ML-r2SCAN meta-GGA predicts that ScMgK2F7 [Imma] has an effective mass of holes of 11.8 m₀. ML-r²SCAN+rVV10 predicts that La3AcI3N3 [P-31c] has an effective mass of holes of 1.57 m₀. ML-r2SCAN meta-GGA predicts that CuGe2O5 [C2/c] has an effective mass of holes of 7.9 m₀. ML-r2SCAN meta-GGA gives Rb2Ca(SeO3)2 [P-1] an effective mass of holes of 7.1 m₀. ML-r2SCAN meta-GGA gives W3Nb2HfMgLi2O18 [P1] an effective mass of holes of 5.1 m₀. ML-r2SCAN meta-GGA gives Bi4Cs2Fr4O9 [P-3] an effective mass of holes of 6.3 m₀. ML-r²SCAN+U predicts that Sn4SrO9 [P4/n] has an effective mass of holes of 7.9 m₀. ML-r²SCAN+rVV10 predicts that Ge2Te7RuPb3 [R3c] has an effective mass of holes of 0.89 m₀. ML-r²SCAN+rVV10 predicts that PuAgH2Br8 [P-1] has an effective mass of holes of 2.70 m₀. ML-r2SCAN meta-GGA predicts that CaSr2F6 [Immm] has an effective mass of holes of 4.4 m₀. ML-r2SCAN meta-GGA predicts that Tb2ScCuO7 [C2] has an effective mass of holes of 2.81 m₀. ML-r2SCAN meta-GGA predicts that PtMgTeO6 [P-31c] has an effective mass of holes of 3.4 m₀. ML-r²SCAN+rVV10 predicts that C15F12Br2O3 [P-1] has an effective mass of holes of 8.2 m₀. ML-r²SCAN+rVV10, averaged at 300 K predicts that InGa3La4O12 [P21/c] has a mean hole effective mass m_h* of 2.11 m₀. ML-r2SCAN meta-GGA gives ZrOS [P4/nmm] an effective mass of holes of 0.58 m₀. ML-r²SCAN+rVV10 predicts that C12H14Te2 [P21/c] has an effective mass of holes of 2.72 m₀.